Rough figures, taken from calculations and perturbed at random

diamond (C), Be on C's site next to Ge on C's site by approximate HSE06 => energy of the -1/-2 transition below the conduction band bottom 1.17 eV
wurtzite BeO, interstitial H atom, q = +1 by approximate HSE06 => migration barrier (within the (0 0 1) plane) 0.96 eV
alpha-Al2O3 (R-3c), Ge on Al's site next to interstitial O by approximate HSE06 => ε(-1/-3) measured down from the conduction band edge 1.71 eV
HfO2 (Pca21), nearest-neighbor pair of an oxygen vacancy and a vacancy on the oxygen site by approximate HSE06 => binding energy (positive if they attract) (v_O(-1) + v_O(-1) → v_O–v_O(-2)) 0.3 eV
diamond cubic Si, Au occupying one Si site with an extra O atom between lattice sites as its nearest neighbour by approximate HSE06 => transition level above valence band (0/-1) 0.36 eV
monoclinic ZrO2 (P21/c), F in place of one O atom paired with substitutional N on the O sublattice by approximate HSE06 => binding energy evaluated at mid-gap 0.3 eV
Ni, N atom at an interstitial site, fcc by approximate r2SCAN => migration enthalpy (in all three dimensions) 1.48 eV
zinc-blende GaAs, V_As-H_i pair by approximate HSE06 (remark: v_As–H_i(-2) can rearrange into a lower defect; v_As–H_i can rearrange into a lower defect) => E(0/-2) − E_VBM 0.64 eV